Approximate values from a learned model for materials that may not exist (not simulated directly):

With ML-r2SCAN+rVV10, we obtain for a film of L12 NbRh3(111) on hexagonal MoSe2(0001), fit 2 (remark: this method failed a lab check) a W_sep of 1.49 J m-2.
With ML-r2SCAN+rVV10, we obtain for a film of cubic AlAs(110) on MAX-phase Ti2AlN(10-10) (remark: this method failed a lab check) a W_sep of 1.13 J m-2.
With ML-r2SCAN+rVV10, we obtain for a film of hexagonal YB2(10-11) on zircon-type YVO4(110) (remark: this method failed a lab check) a W_sep of 1.66 J m-2.
Calculations on Pnma IrSi(010) on P-31m CaSb2O6(10-12) with ML-r2SCAN+rVV10 (remark: this method failed a lab check) yield a W_sep of 2.12 J m-2.
With ML-r2SCAN+rVV10, we obtain for a film of Mn5Si3-type Y5Si3(0001) on cubic In2O3(100) (remark: this method failed a lab check) a W_sep of 4.10 J m-2.
With ML-r2SCAN+rVV10, we obtain for P42/mnm CrO2(110) on I4/mmm XeF2(101) (remark: this method failed a lab check) a W_sep of 0.72 J m-2.
Calculations on I-42d CuGaSe2(110) on Pm-3m TlBr(110) with ML-r2SCAN+rVV10 (remark: this method failed a lab check) yield a W_sep of 0.48 J m-2.
Calculations on a film of rhombohedral BaTiO3(11-20) on β-TeO3(0001) with ML-r2SCAN+rVV10 (remark: this method failed a lab check) yield a W_sep of 2.40 J m-2.
With ML-r2SCAN+rVV10, we obtain for a film of CaCu5-type YCo5(0001) on hexagonal Nb2GaC(0001) (remark: this method failed a lab check) a W_sep of 5.31 J m-2.
Calculations on P4/nmm CaHCl(001) on P42/mnm TaO2(100) with ML-r2SCAN+rVV10 (remark: this method failed a lab check) yield a W_sep of 0.30 J m-2.
Calculations on a film of hexagonal VP(10-10) on orthorhombic LaOS(110), fit 3 with ML-r2SCAN+rVV10 (remark: this method failed a lab check) yield a W_sep of 0.70 J m-2.
Calculations on a film of face-centered cubic Ag(111) on hexagonal PrBr3(10-10) with ML-r2SCAN+rVV10 (remark: this method failed a lab check) yield a W_sep of 0.30 J m-2.